Estimates, from a fitted model

For each compound: ML-estimated thermal conductivity κ [W/m·K]; ML-estimated shear modulus [GPa]; ML-estimated formation enthalpy [eV/atom]
Tl3AgSe2 0.35 10.8 -0.32
Cl5 Hg2 K1 0.44 6.8 -1.13
Na₀.₅₇Ag₀.₄₃InSe₂ 0.73 13.1 -0.72
In2 O7 Ti2 2.5 85 -2.65
Cr1 Cu1 La1 O1 3.1 37.4 -1.34
BaCd2N2 5.2 48.0 -0.24
Ga1 Na1 S2 3.5 14.7 -1.18
Ca1 Mg5 Sb4 2.3 22.5 -0.64
As2 Cu1 13 40.3 -0.07
RbCo₁.₆Sn₀.₄S₄ 1.7 19.5 -0.74
Cd1 Cu1 Se2 3.3 16.3 -0.41
Zn₀.₉₅Ni₀.₀₅Se 6.1 26.4 -0.82
B3 Gd1 Sr4 Te10 (space group Cm, monoclinic) 0.71 12.9 -0.99
BiClO0.09S0.91 0.8 16.4 -0.75
Co2 Cu2 O13 Si4 5.1 53 -2.27
Ba3TeB2O9 2.1 34.9 -2.73
NaCsZnSe2 0.80 14.0 -1.22
lithium aluminum disulfide 10 23.4 -1.50
Ge3 Ir3 Na1 (space group Pnma, orthorhombic) 9 51 -0.35
Zn0.6Hg2.4Ga2Te6 0.8 17.2 -0.33
Bi1 Ce1 O1 Te2 0.71 22.3 -1.56
Ag3 Cs1 Pr2 Se5 0.52 20.9 -1.29
K2 Pd1 Se8 0.9 9.0 -0.51
K1 Mg1 Te1 (space group P4/nmm, tetragonal) 2.9 12.3 -0.98